Estimated by a model fitted to DFT

| compound | functional | W_sep [J/m2] |
|---|---|---|
| Nb3B2 (100) on top of Pd4Se (100) | surrogate r²SCAN+rVV10 | 4.6 |
| FeAl6 (001) on top of YGa2 (11-20) | surrogate r²SCAN+rVV10 | 2.4 |